{"formula": "monoclinic Cs3FeSiO5", "sg": "No. 12", "xc": "ML-hybrid DFT (HSE06)", "high-frequency relative permittivity": 2.91}